crystal  space group  theory  stiffness matrix element C13 [GPa]
PdCoF₆  P1̄, #2  ML-r2SCAN+U  39